Surrogate-model predictions

crystal; space group; system; functional; binding energy (positive if they attract) (La_Hf(-1) + O_i(-2) → La_Hf–O_i(-3)) [eV]
polar orthorhombic HfO2; Pca21; lanthanum atom occupying a hafnium site paired with an oxygen atom at an interstitial site; surrogate HSE06; 0.37